the BaCaTa2O7 (100) surface in Immm (from the bulk band edges) was studied in ML-HSE06 hybrid DFT, where its E_vac − E_VBM equals 6.21 eV.
the K2MgZr2S6 (20-3) surface in C2/m (from the bulk band edges) was studied in ML-HSE06 hybrid DFT, where its E_vac − E_VBM equals 5.70 eV.
Within ML-HSE06 hybrid DFT, the MgSiF6 (10-11) surface in R-3 (from the bulk band edges) is found to have an E_vac − E_VBM of 11.90 eV.
the Ca3Sc3VSi2O14 (10-10) surface in P321 (from the bulk band edges) was studied in ML-HSE06 hybrid DFT, where its E_vac − E_VBM equals 8.54 eV.
the Zn14Si7Bi4Te5S29 (001) surface in P2 (from the bulk band edges) was studied in ML-r2SCAN meta-GGA, where its E_vac − E_VBM equals 5.63 eV.
the MgCaCoF6 (0001) surface in P312 (from the bulk band edges) was studied in ML-HSE06 hybrid DFT, where its E_vac − E_VBM equals 8.01 eV.
the Gd3ScTa12O36 (011) surface in Cm (from the bulk band edges) was studied in ML-HSE06 hybrid DFT, where its E_vac − E_VBM equals 8.42 eV.
The (105) surface of BaMn2Sb2 in I4/mmm (from the bulk band edges) was studied in ML-r2SCAN+rVV10, where its E_vac − E_VBM equals 3.59 eV.
Within ML-r2SCAN meta-GGA, the ZnFe2O4 (001) surface in P4122 (from the bulk band edges) is found to have an E_vac − E_VBM of 5.93 eV.
the SrCaRuO6 (010) surface in Pccm (from the bulk band edges) was studied in ML-HSE06 hybrid DFT, where its E_vac − E_VBM equals 6.71 eV.
the ZrTeO5 (110) surface in C2/c (from the bulk band edges) was studied in ML-r2SCAN meta-GGA, where its E_vac − E_VBM equals 8.16 eV.
The (0001) surface of MgAlZn2CuS5 in R3 (from the bulk band edges) was studied in ML-HSE06 hybrid DFT, where its E_vac − E_VBM equals 6.16 eV.
Within ML-HSE06 hybrid DFT, the (101) surface of MgGa2SiN4 in I-42m (from the bulk band edges) is found to have an E_vac − E_VBM of 6.07 eV.
Within ML-r2SCAN+rVV10, the Zr2SeS3 (201) surface in C2/m (from the bulk band edges) is found to have an E_vac − E_VBM of 6.35 eV.
the AlSnF5 (101) surface in Immm (from the bulk band edges) was studied in ML-HSE06 hybrid DFT, where its E_vac − E_VBM equals 7.05 eV.
Within ML-HSE06 hybrid DFT, the CrICl2 (31-1) surface in C2/m (from the bulk band edges) is found to have an E_vac − E_VBM of 7.21 eV.